Please note that all values here are machine-learned estimates of the indicated method's results, not actual calculations or measurements. Some random noise has been added.

With estimated HSE06, the binding energy (positive if they attract) (between neutral defects) for the cobalt–chlorine complex (CoTi–ClO) in rutile titanium(IV) oxide (P42/mnm) is about 3.41 eV.
Turning to the Li_Si–Zn_Si pair in alpha-quartz silicon dioxide (P3221, #154), the estimated HSE06 binding energy E_b for neutral defects (positive if bound) amounts to 3.92 eV.
The estimated HSE06 result for the binding energy (positive if they attract) (between neutral defects) of a Te–Ca defect pair (Te_O–Ca_Zr) in ZrSiO4 (zirconium orthosilicate) (I41/amd, tetragonal) is about 2.63 eV.
When an overlayer of Ru(0001) on BaO-terminated BaZrO3(001) with a sheet density of 3.8e14 H atoms per cm² at the buried interface (remark: not checked against measurements) is treated with estimated r²SCAN, the relaxed work of separation is 0.51 J m⁻².
For the binding energy of the added interstitial for interstitial Ti attached to a dopant-vacancy complex of composition P4V in diamond-cubic germanium (remark: all defects neutral), the estimated HSE06 value is 2.90 eV.
Entry for an extra Cl atom between lattice sites located at the Si(111)/Zr5Ge3 boundary (remark: an idealized interface): estimated r²SCAN solute segregation energy (energy with the dopant at its preferred interface site less that with it in the semiconductor) = -4.30 eV.
Evaluating the binding energy (positive if they attract) (between neutral defects) for the C_{i}-Cr_{Hf} associate in orthorhombic hafnium oxide (#29) with estimated HSE06 gives 2.9 eV.
We consider a nearest-neighbor Fe_{Ge}–F_{Ge} pair in diamond-cubic germanium, for which the estimated HSE06 binding energy of the complex for neutral defects (positive if bound) is 1.44 eV.
The estimated HSE06 data give the binding energy Eb for neutral pair from neutral constituents (> 0 is attractive) for the Au–W complex (Auᵢ–Wᵢ) in diamond-cubic germanium as about 0.7 eV.
We consider the Nb-S pair (Nb_{B}–S_{i}) in zinc-blende BAs, for which the estimated HSE06 binding energy Eb for neutral defects (> 0 is attractive) is 3.9 eV.
With estimated HSE06, the total vacancy-dopant binding energy for the vacancy-dopant cluster In2B2V in diamond cubic Si (Fd-3m) (remark: all defects neutral) is 4.3 eV.
We consider Ti(0001)/Ga-terminated Ti2GaC(0001) with 1.8e14 N atoms per square centimetre between film and substrate (remark: this method has passed no lab check, and failed one on pairs that react), for which the estimated r2SCAN+rVV10 work of adhesion (energy per area to part the interface into relaxed surfaces, leaving the impurity where the energy is lower) is 4.1 J m⁻².
